These calculated values have been blurred a little, so none is exact

With approximate HSE06, we obtain for Lu on Hf's site next to Lu on Hf's site in baddeleyite-type HfO2 (remark: the host may rearrange around Lu_Hf–Lu_Hf(+1); a lower state of Lu_Hf–Lu_Hf(+1) may be missing) a binding energy when E_F lies at the host's own trapped hole's level of 1.31 eV.
With approximate HSE06, we obtain for the C_Al-Y_Al complex in corundum (Al2O3) (remark: C_Al–Y_Al(-4) has rearranged away from the named sites; the host may rearrange around C_Al–Y_Al(-4); the host may rearrange around C_Al(-3)) an energy released by the reaction C_Al(-3) + Y_Al(0) + e⁻ → C_Al–Y_Al(-4) of 2.55 eV.
Calculations on N at an O site beside N at an O site in zircon (ZrSiO4) with approximate HSE06 yield a binding energy (positive if they attract) (between neutral defects) of 2.01 eV.
With approximate HSE06, we obtain for the N_O-Zn_Ga complex in monoclinic Ga2O3 an energy gain upon N_O(+2) + Zn_Ga(0) → N_O–Zn_Ga(+2) of 1.37 eV.
Calculations on Sn in place of one Ga atom beside C in place of one N atom in wurtzite GaN in P63mc with approximate HSE06 yield a neutral complex dissociation energy of 3.4 eV.
With approximate HSE06, we obtain for the F_O-Nb_Zr complex in monoclinic ZrO2 a neutral complex dissociation energy of 1.18 eV.
With approximate HSE06, we obtain for the nearest-neighbour pair of Be occupying one B site and the H_i defect in cubic BN a binding energy evaluated at the conduction band's bottom of -0.32 eV.
Calculations on substitutional In on the Sn site adjacent to N on the O sublattice in rutile SnO2 in P42/mnm with approximate HSE06 (remark: In_Sn–N_O(+4) may not be converged; N_O(+5) can rearrange into a lower defect; N_O(+5) may not be converged; the host may rearrange around N_O(+5)) yield a complex binding energy with E_F at the valence band's top of 2.67 eV.
With approximate HSE06, we obtain for a complex of C on the Si site and a C interstitial in diamond cubic Si in Fd-3m a fixed-charge binding energy (q = 0) of 1.54 eV.
With approximate HSE06, we obtain for B on C's site next to N on C's site in 3C-SiC in F-43m a binding energy of the 0 complex of 0.61 eV.
With approximate HSE06, we obtain for the nearest-neighbour configuration of the Ga_Hf substitutional defect and N on the O sublattice in Hf0.5Zr0.5O2 in hafnia's polar orthorhombic form, with Hf and Zr in alternate (001) planes (remark: Ga_Hf–N_O(+6) may not be converged; the host may rearrange around Ga_Hf(+1); the host may rearrange around N_O(+5); N_O(+5) may not be converged) an energy lowering upon pairing, Ga_Hf(+1) + N_O(+5) → Ga_Hf–N_O(+6) of 2.03 eV.
With approximate HSE06, we obtain for the Mg vacancy adjacent to one Ga atom in place of a host Mg atom in rock-salt MgO a binding energy (attraction positive) for Ga_Mg(+1) + v_Mg(-2) → Ga_Mg–v_Mg(-1) of 1.16 eV.